Approximate values from a learned model for materials that may not exist (not calculations).

When non-crystalline Sb61Ge19Se12Te8 is calculated with ML-r2SCAN+rVV10 (remark: a learned potential made the glass), the formation energy is 0.1 eV/atom.

We ran ML-DFT-HSE06 on Sb on Ge's site in Ag2CdGeS4 (Pmn21) (remark: further charges may be stable) and found that its transition level above valence band (0/-1) is 1.4 eV.

We ran ML-DFT-r2SCAN on NbAu2 on top of BeTe(001) and found that its interface energy is 1.2 J/m².

When lanthanum chromate(V) (Pmn21, #31) is calculated with ML-r2SCAN+U, the formation energy is -2.8 eV/atom.

We ran ML-r2SCAN+rVV10 with HSE06 band edges on V3Sn(111) (Pm-3n)/CaH2(011) (Pnma) (remark: this method failed a lab check) and found that its electron barrier is 1.0 eV.

When In0.9375Ga0.0625As/In0.25Ga0.75As0.9375P0.0625 on In0.3125Ga0.6875As(001) is calculated with ML-HSE06 with spin–orbit coupling (remark: this method failed a lab check), the hole barrier from the first layer into the second is 0.2 eV.

When amorphous SiO2/HfO2 with an oxide layer of 50% B and 50% Nb, at 10.9×10¹⁴ cations/cm² is calculated with ML-DFT-r2SCAN (remark: a learned potential made the glass; this method failed a lab check; the HfO2 is largely crystalline), the threshold shift is -0.19 V.

We ran ML-G0W0 with spin-orbit coupling on Ca4BiTe2I (I4/mmm, #139) and found that its predicted band gap is 1.9 eV.

When LaFe4C4 (I4/m) is calculated with ML-DFT-r2SCAN, the predicted band gap is 0.0 eV.

When NbSn2 on top of CdSe(10-10) is calculated with ML-DFT-r2SCAN, the interface energy is 0.7 J/m².

When KZnAuSe2 (Cmme, #67) is calculated with ML-r2SCAN+rVV10, the predicted band gap is 1.9 eV.

When the (120) surface of La2CoPd (Amm2) is calculated with ML-DFT-r2SCAN, the work function is 2.8 eV.

When Li3Y2Si3C (0001) (P-3m1, #164) is calculated with an ML model of the study of adsorption in HSE06+D4 (starting from r2SCAN's structures), the adsorption energy of H by HSE06+D4 is -0.6 eV.

We ran ML-r2SCAN+rVV10 on Sc2Cr2GeO11 (R-3, #148) and found that its hole mass is 5 m_e.

When non-crystalline S42Te36Ge17As5 is calculated with ML-r2SCAN with HSE06's shift (remark: a learned potential made the glass; this method failed a lab check), the predicted Tauc gap is 1.1 eV.

We ran ML-r2SCAN+rVV10 on the beryllium–tin anti-site defect pair in BeSnAs2 (I-42d, #122) (charge: 0) and found that its energy to exchange two nearby atoms is 1.0 eV.

We ran ML-r2SCAN+U on V2Mo2O11 (P-1, #2) and found that its shear modulus is 42 GPa.

When a dilute Ta solute in Cu (Fm-3m) is calculated with ML-DFT-r2SCAN, the heat of solution from its element is 1.4 eV.

We ran ML-r2SCAN+rVV10 with HSE06 band edges on Zr(0001) on NaTaO3(120) (orthorhombic perovskite structure) and found that its electron barrier is -0.1 eV.

We ran ML-r2SCAN+rVV10 on BaGa2SnAs2P2 (I-42m) and found that its bulk modulus is 56 GPa.

We ran ML-r2SCAN+rVV10 with HSE06 band edges on SnSe(111) (Cmcm) on a MgS(100) (Fm-3m) substrate, coincidence cell 2 and found that its valence offset (film less substrate) is 1.6 eV.

When Al at the Zn position (Al_Zn) in AgZn2GaSe4 (I-42m, #121) is calculated with ML-r2SCAN with HSE06 band edges (remark: further charges may be stable), the transition level above valence band (+1/0) is 1.8 eV.

We ran ML-DFT-r2SCAN on Ni2SiO4 (P21/c) and found that its static dielectric constant is 8.

We ran ML-DFT-r2SCAN on VNi2Ga on top of AlP(001) and found that its interface energy is 0.7 J/m².